Neural-network predictions for possibly hypothetical materials

ML-HSE06 run on amorphous Si0.4La0.32Y0.28O1.09N0.4 (remark: a learned potential made the glass) finished: predicted gap with tail states = 4.13 eV
ML-r2SCAN+rVV10 run on C24H42Br2N2Mn2Si2 [P-1, #2] finished: mean electron effective mass = 15.2 electron masses
ML-r2SCAN run on ScMnSbO6 [R3], temperature: 300 finished: mean lattice thermal conductivity with one isotope of each element at 300 K by the Boltzmann equation in r2SCAN = 17.2 W/(m K)
ML-r2SCAN run on CaZr on top of hafnium oxide (remark: a learned potential made the glass) finished: unrelaxed work of separation = 3.03 J/m²
ML-r2SCAN+D3 run on amorphous Sb35Si26Te16Se23 (remark: a learned potential made the glass) finished: formation energy = -0.03 eV/atom
ML-r2SCAN run on LiBa3Pu2O9 [Cm, #8] finished: mean electron effective mass = 18.6 electron masses
ML-DD-RSH-CAM run on Ca5CdNiSe7 [R3m, #160], bromine substituting for selenium (BrSe) (remark: further charges may be stable) finished: transition level above valence band (0/-1) = 2.66 eV
ML-r2SCAN run on amorphous SiO2/HfO2 with a mixed-oxide dipole layer (75% Tb, 25% Ta) (remark: a learned potential made the glass; this method failed a lab check; the HfO2 is largely crystalline) finished: threshold shift = -0.288 V
ML-r2SCAN run on SrLaCuS3 [Pnma, #62] finished: electronic permittivity by r2SCAN = 6.24
ML-r2SCAN run on amorphous Si0.46Ta0.46Sr0.08O1.28N0.58 (remark: a learned potential made the glass) finished: predicted gap with tail states = 2.59 eV
ML-HSE06 run on HfTiAl4O10 [R3, #146] finished: predicted band gap = 4.92 eV
ML-r2SCAN run on La8Sc4Co3Cu2Rh4(001) slab [C2, #5] finished: work function = 2.62 eV